A fitted model's guesses (not first-principles results).

K2BaV2O7 (C2/m) was studied in ML-HSE06 hybrid DFT, where its estimated least direct gap equals 5.15 eV.
melilite-type Ba2CuGe2O7 was studied in ML-r2SCAN shifted to the HSE06 gap, where its refractive index at 589 nm equals 1.76.